- K$_{2}$TiCr$_{2}$Hg$_{2}$S$_{8}$ (P2$_{1}$/c), (001) face: ML-r²SCAN+rVV10 surface energy 0.41 J/m2
- NaTaTe$_{2}$ (P$\bar{6}$m2), (10$\bar{1}$2) face: ML-r2SCAN surface energy 0.38 J/m2